Machine-learning estimates, not calculations

monoclinic HfO2, C_{O}–Fe_{Hf}
functional: surrogate DFT-HSE06
remark: shallow levels aren't counted
transition level above valence band (+2/+1): 3.1 eV

baddeleyite (ZrO2), Ga_{O}–Be_{i}
functional: ML-predicted DFT-HSE06
remark: shallow levels aren't counted
transition level above valence band (0/-2): 4.73 eV